We used a machine-learned model to estimate what the named method would give for every value below; these are not calculations or measurements. Some random noise has been added.

Applied to an interstitial Ru atom at the interface that Si (001) forms with Nb2Se (remark: an idealized interface), ML-estimated r2SCAN gives the solute segregation energy (energy with the dopant at its preferred interface site less that with it in the semiconductor) as -0.8 eV.
In this work, the segregation energy (dopant energy at the best interface site minus that inside the semiconductor) for Cu at an interstitial site where CoSi (FeSi type) meets Si (111) (remark: an idealized interface) at the ML-estimated r2SCAN level is -1.27 eV.
For reference, the ML-estimated r2SCAN segregation energy (energy change on moving the dopant from inside the semiconductor to its most stable interface site) for one Ni atom in an interstitial position placed at the TaNi2Ga-on-Si (110) interface (remark: an idealized interface) is -1.3 eV.
ML-estimated r2SCAN interfacial dopant segregation energy for the Zr/Ge (001) heterointerface hosting As occupying one Ge site (remark: an idealized interface): -1.28 eV.
The ML-estimated r2SCAN data give the energy of segregation (dopant at the optimal interface site minus dopant in the semiconductor) for a single S interstitial where Hf5Ge3 meets Si (001) (remark: an idealized interface) as -2.7 eV.
We consider the B interstitial at the TaSi2 (CrSi2 type)/SiGe (110) interface (remark: an idealized interface), for which the ML-estimated r2SCAN segregation energy (minimum dopant energy over interface sites minus its energy within the semiconductor) is about -3.0 eV.
With exchange and correlation described by ML-estimated r2SCAN, the solute segregation energy (energy with the dopant at its preferred interface site less that with it in the semiconductor) for a single Na interstitial at the junction of Er5Si3 and Si (111) (remark: an idealized interface) is -2.24 eV.
Estimated segregation energy per atom (most stable interface position minus a position inside the semiconductor) for an interface between K and SiGe (110) containing the Cr interstitial (remark: an idealized interface) (ML-estimated r2SCAN): -1.7 eV.
Note that the ML-estimated r2SCAN dopant segregation energy for Sb on a host lattice site at the SiGe (001) face beneath a layer of Pt (remark: an idealized interface) is -1.0 eV.
The ML-estimated r2SCAN result for the interfacial segregation energy (energy at the preferred interface site, taking the semiconductor interior as zero) of a substitutional Bi atom at the plane of contact between Li and Si (111) (remark: an idealized interface) is -1.9 eV.
